Estimates from a network trained on simulations for known or invented materials

Within ML-r2SCAN+rVV10, Pnnm CrB4(100) on I41/amd LuPO4(110) (remark: this method failed a lab check) is found to have a work of separation of 1.4 J/m².

Within ML-r2SCAN+rVV10, Fm-3m Rb2PtCl6(111) on Pnma Sr2Ge(100) (remark: this method failed a lab check) is found to have a work of separation of 1.3 J/m².

TaN (100) [Fm-3m] covered by Cs (110) [Im-3m] was studied in ML-r2SCAN+rVV10 (remark: this method failed a lab check), where its work of separation equals 0.4 J/m².

GaSb (110) [F-43m] covered by BaO2 (001) [I4/mmm] was studied in ML-r2SCAN+rVV10 (remark: this method failed a lab check), where its work of separation equals 0.4 J/m².